Machine-learning estimates, not calculations

ML-estimated HSE06 run on wurtzite GaN, complex of silver replacing a gallium atom and strontium substituting for gallium (remark: shallow levels aren't counted) finished: energy of the +1/0 transition above the valence band top = 0.33 eV